Machine-learning estimates, not calculations

cubic iron rhodium (110) on defect chalcopyrite zinc indium telluride (001) | ML-predicted r2SCAN+rVV10 (remark: this method failed a lab check: work of separation) | separation work 1.69 J/m²
orthorhombic barium titanate (010) on monoclinic gallium(III) selenide (010) | ML-predicted r2SCAN+rVV10 | separation work 1.08 J/m²
monoclinic cobalt monogermanide (001) on orthorhombic molybdenum trioxide (100) | ML-predicted r2SCAN+rVV10 (remark: this method failed a lab check: work of separation) | separation work 1.37 J/m²
WC-type molybdenum phosphide (10-10) on orthorhombic Te₂SO₇ (010) | ML-predicted r2SCAN+rVV10 (remark: this method failed a lab check: work of separation) | separation work 0.21 J/m²
1T-PtTe₂ (0001) on orthorhombic Cu₃Sn (100) | ML-predicted r2SCAN+rVV10 | separation work 0.9 J/m²
C15 NdPt₂ (111) on cubic lithium antimonide (100) | ML-predicted r2SCAN+rVV10 (remark: this method failed a lab check: work of separation) | separation work 1.97 J/m²
Fm-3m Rh(111) on Fd-3m Pd13Te3(111) | ML-predicted r2SCAN+rVV10 | separation work 3.22 J/m²
hexagonal Pm (0001) on hexagonal Ti₂GaC (10-10) | ML-predicted r2SCAN+rVV10 | separation work 2.25 J/m²